# Approximate values from a learned model for known or invented materials (not simulated directly)

crystal, space group, system, method, remark, result
Dy2TaSbH2O6, C2, -, ML-DFT-r2SCAN, -, orientation-averaged linear expansion coefficient α(300 K) 8.1 10⁻⁶/K
Ca₃SiO (001) on Ag₄SiO₄ (111), -, -, ML-r2SCAN+rVV10 with HSE06 band edges, -, valence band lineup (Ca₃SiO measured from Ag₄SiO₄) 1.65 eV
K(110) on CaTiO3(001) (orthorhombic perovskite structure), -, -, ML-r2SCAN+rVV10, this method failed a lab check, separation work 0.70 J/m2
amorphous 88ZrO₂·12SrO, -, -, ML-r2SCAN+rVV10, a learned potential made the glass, density (d) 5.33 g/cm³
Ba₆Te₂PtI₆, "R-3m, #166", -, ML-DFT-r2SCAN, -, estimated band gap 2.39 eV
SrCaYBiO₆, "P2₁, #4", -, ML-DFT-r2SCAN, -, formation enthalpy -2.68 eV/atom
Zn₀.₃₁₂₅Cd₀.₆₈₇₅Se/Si₀.₂₁₈₇₅Ge₀.₇₁₈₇₅Sn₀.₀₆₂₅ interface on ZnSe₀.₂₅Te₀.₇₅(001), -, -, ML-HSE06+SOC, this method failed a lab check, conduction band lineup (Si₀.₂₁₈₇₅Ge₀.₇₁₈₇₅Sn₀.₀₆₂₅ measured from Zn₀.₃₁₂₅Cd₀.₆₈₇₅Se) 0.09 eV
Zr₂Sc₁₇Nb₇N₂₅, "Immm, #71", -, ML-DFT-r2SCAN, -, electrical resistivity at 300 K 35.8 μΩ cm
Hf₂Bi₂S₂O₁₃, "Pnma, #62", "(001) face, from the bulk band edges", ML-DFT-HSE06, -, valence band maximum below the vacuum level 7.95 eV
MgMnCrS₄, "C2/c, #15", -, ML-DFT-r2SCAN, -, estimated band gap 0.05 eV
CoSb₃ (110) contacted by V₃B₄ (110), -, -, ML-r2SCAN+rVV10 with HSE06 band edges, this method failed a lab check, n-type barrier height 0.57 eV
Tl₂SrNpF₈, "Pmmm, #47", -, ML-DFT-r2SCAN, -, ion-clamped dielectric constant 2.85
Be16Te3Se12S, P-3m1, -, ML-DD-r2SCANH with spin-orbit coupling, -, estimated band gap 2.91 eV
Ba₆Al₆Fe₉Pb₄O₄₀, "P-1, #2", absolute temperature 300 K, ML-r2SCAN+U+rVV10, -, isotope-pure lattice thermal conductivity (LTC) 3.3 W/mK
NaAlTeS, "C2/c, #15", -, ML-r2SCAN+rVV10, -, formation enthalpy -1.08 eV/atom
AgGa₂AsSe₂, "I-4m2, #119", (001) face, ML-r2SCAN+rVV10, -, γ_surf 0.45 J/m2